Estimates, from a fitted model

# ML-estimated band gap [electron volts]; ML-estimated atomic volume [Å^3]
NbBi3Se0.57S3.43 (space group P-43m): 0.70 25.5
CsDyGeS4: 3.2 27.5
Lu0.3Dy0.7VO4: 3.6 13.30
Mn0.97Co0.03S2: 1.9 18.92
K3In3Ge7O20: 4.3 14.10
As0.96P0.04S2: 2.3 23.9
Zn3Co2O5I2: 2.7 17.46
NaGeP (space group P63mc): 1.2 21.9
Ce3B2Br0.06Cl2.94O6: 3.8 15.52
Rb2ZrTeS6: 2.1 27.3
Cs2NaInCl5.7Br0.3: 4.6 29.6
LaAsSe2Cl: 1.9 26.8
LiV3(BiO3)4: 1.8 13.31
Ga0.3Sb1.7Se0.3: 0.57 29.5
La6Cu3Se10I: 1.9 25.6
CdS0.6Te0.4: 1.6 28.2
Li3AgS2: 3.3 16.97
Al3Si5O: 0.65 17.32
Co0.86Al2.14O4: 4.0 9.43
SiGa5S12Pb4: 2.4 23.4
LiFeTe2: 0.34 24.1
Zn2SbI: 2.0 30.4
K2MgSe8Sn3: 1.9 30.3
EuSi(VO4)2: 2.8 12.87
Ti3CuH6Se4O21: 2.9 11.56
Eu3Cu2Te4ClO17: 2.2 13.88
BaCu0.9Mn0.1SeF: 2.6 20.4
ClF: 3.7 20.0
C0.1Ge0.9: 0.67 20.1
La4FeSb2S9.2O0.8: 1.1 22.6
BaSi4ErN7: 4.8 11.87
RbNdCdS3: 3.1 27.7